amorphous Si0.37Al0.37Mg0.26O1.55 by an ML model of a learned potential → specific mass 2.6 g/cm³
amorphous aluminum silicon oxynitride (Si/(Al+Si) = 0.39, N/(N+O) = 0.34) by an ML model of a learned potential → specific mass 2.9 g/cm³
amorphous Ge40As15S31Se14 by an ML model of a learned potential → specific mass 3.9 g/cm³
amorphous Si0.59Y0.27Ta0.14O1.94 by an ML model of a learned potential → specific mass 3.8 g/cm³
amorphous Al58S42 oxynitride with 40% N by an ML model of a learned potential → specific mass 3.2 g/cm³
amorphous Si70Y21Ta9 oxynitride with 29% N by an ML model of a learned potential → specific mass 3.7 g/cm³
amorphous silicon lanthanum strontium oxynitride (La/(Si+La+Sr) = 0.25, Sr/(Si+La+Sr) = 0.06, N/(N+O) = 0.24) by an ML model of a learned potential → specific mass 3.8 g/cm³
amorphous Ga0.05Ge0.42Sb0.23Te0.3 by an ML model of a learned potential → specific mass 5.5 g/cm³
amorphous As30Ga6Se64 by an ML model of a learned potential → specific mass 4.3 g/cm³
amorphous Si76Sc19Ti5 oxynitride with 38% N by an ML model of a learned potential → specific mass 2.9 g/cm³
amorphous Te73Sc27 oxide by an ML model of a learned potential → specific mass 4.5 g/cm³
amorphous silicon yttrium titanium oxynitride (Y/(Si+Y+Ti) = 0.34, Ti/(Si+Y+Ti) = 0.25, N/(N+O) = 0.4) by an ML model of a learned potential → specific mass 4.1 g/cm³
amorphous Si71Mg25Ta4 oxide by an ML model of a learned potential → specific mass 2.6 g/cm³
amorphous Si77Al17Ti6 oxynitride with 30% N by an ML model of a learned potential → specific mass 2.6 g/cm³
amorphous La0.53Si0.47O1.73 by an ML model of a learned potential → specific mass 4.7 g/cm³
amorphous silicon strontium lanthanum oxynitride (Sr/(Si+Sr+La) = 0.33, La/(Si+Sr+La) = 0.16, N/(N+O) = 0.23) by an ML model of a learned potential → specific mass 4.0 g/cm³
amorphous Al0.72Si0.18Sc0.1O1.59 by an ML model of a learned potential → specific mass 2.9 g/cm³
amorphous silicon aluminum strontium oxynitride (Al/(Si+Al+Sr) = 0.3, Sr/(Si+Al+Sr) = 0.26, N/(N+O) = 0.2) by an ML model of a learned potential → specific mass 3.2 g/cm³
amorphous La62Si38 oxynitride with 9% N by an ML model of a learned potential → specific mass 5.1 g/cm³
amorphous Ta0.5La0.41Si0.09O2.04 by an ML model of a learned potential → specific mass 6.1 g/cm³
amorphous Sb53Sr27Y20 oxynitride with 35% N by an ML model of a learned potential → specific mass 4.8 g/cm³
amorphous silicon tantalum oxynitride (Ta/(Si+Ta) = 0.21, N/(N+O) = 0.33) by an ML model of a learned potential → specific mass 3.8 g/cm³
amorphous magnesium aluminum titanium oxynitride (Al/(Mg+Al+Ti) = 0.36, Ti/(Mg+Al+Ti) = 0.04, N/(N+O) = 0.4) by an ML model of a learned potential → specific mass 3.0 g/cm³
amorphous Ta0.1As0.06Se0.69S0.15 by an ML model of a learned potential → specific mass 4.1 g/cm³
amorphous Sb0.31Te0.6Se0.09 by an ML model of a learned potential → specific mass 6.0 g/cm³
amorphous Ge0.13Si0.14As0.17Te0.47Se0.09 by an ML model of a learned potential → specific mass 4.7 g/cm³
amorphous Ge23As9S40Te28 by an ML model of a learned potential → specific mass 3.8 g/cm³
amorphous silicon yttrium oxynitride (Y/(Si+Y) = 0.32, N/(N+O) = 0.36) by an ML model of a learned potential → specific mass 3.6 g/cm³
amorphous La0.58Al0.23Si0.19O1.59 by an ML model of a learned potential → specific mass 5.0 g/cm³
amorphous Ge0.53Si0.07S0.4 by an ML model of a learned potential → specific mass 3.6 g/cm³
amorphous Si0.17Sb0.04Se0.27S0.52 by an ML model of a learned potential → specific mass 2.6 g/cm³
amorphous Ga0.08Sb0.16Se0.67S0.09 by an ML model of a learned potential → specific mass 4.6 g/cm³